Surrogate-model predictions for materials that may not exist (not first-principles results).

Formula  Symmetry  Theory  Static dielectric constant
CdSnF6  R-3  ML-r²SCAN  5.44